Rough figures, taken from calculations and perturbed at random

wurtzite ZnO [P63mc], Li in place of one Zn atom paired with a vacancy on the Zn site / approximate HSE06 (remark: Li_Zn–v_Zn(+1) can rearrange into a lower defect) / position of the +1/0 level above the VBM 0.19 eV
bixbyite Y2O3, one Ge atom in place of a host Y atom and substitutional Ca on the Y site side by side / approximate HSE06 / (0/-2) level measured from the valence band maximum 3.98 eV
α-Al2O3, Si on Al's site next to Ti on Al's site / approximate HSE06 / binding energy at E_F = mid-gap 0.22 eV
diamond cubic Si [Fd-3m], extra O atom between lattice sites directly beside N at a site normally held by Si / approximate HSE06 / complex binding energy, N_Si(0) + O_i(0) → N_Si–O_i(0) 0.92 eV
Ta [Im-3m], diffusing O interstitials, bcc / approximate r2SCAN / migration barrier (in all three dimensions) 1.32 eV
zinc-blende GaAs [F-43m], Mg on Ga's site next to Sn on Ga's site / approximate HSE06 / stabilization energy of the pair in Mg_Ga(-1) + Sn_Ga(+1) → Mg_Ga–Sn_Ga(0) 0.21 eV
germanium, interstitial H next to interstitial O / approximate HSE06 (remark: at or just beyond a band edge in HSE06) / transition level above valence band (+1/-1) 0.82 eV
monoclinic HfO2, Ca_Hf-Sn_Hf pair / approximate HSE06 / energy gain upon Ca_Hf(-2) + Sn_Hf(0) → Ca_Hf–Sn_Hf(-2) 0.29 eV
4H-SiC [P63mc, No. 186], pair made of F substituting for C and vanadium substituting for Si / approximate HSE06 / transition level above valence band (+2/0) 1.34 eV
MgO [Fm-3m], complex of the O vacancy and a vacant O site / approximate HSE06 / defect-pair binding energy for v_O(0) + v_O(0) → v_O–v_O(0) -0.08 eV
zinc-blende InP [F-43m], Be occupying one In site paired with the C_P substitutional defect at nearest-neighbour distance / approximate HSE06 / energy of the -1/-2 transition above the valence band top 0.33 eV
monoclinic Ga2O3, Sn on Ga's site next to interstitial H / approximate HSE06 / binding energy for E_F pinned at the conduction band's bottom -0.03 eV
anatase TiO2, nearest-neighbour configuration of Al occupying one Ti site and the N_O substitutional defect / approximate HSE06 (remark: Al_Ti–N_O(+6) may not be converged) / binding energy with the Fermi level at mid-gap 0.5 eV
LiTaO3 [R3c], interstitially diffusing Mn carrying total charge +2, rhombohedral, unpaired electrons: 5 / approximate r2SCAN / long-range migration barrier (in all three dimensions) 2.16 eV
α-CaF2, V_Ca-F_i pair / approximate HSE06 (remark: v_Ca–F_i(-3) may not be converged) / thermodynamic -2/-3 level above the valence band 3.2 eV
GeO2 [P42/mnm], vanadium migration by the interstitial mechanism, rutile, charge +2, unpaired electrons: 3 / approximate DFT-HSE06 / migration barrier Em in the [0 0 1] direction 1.41 eV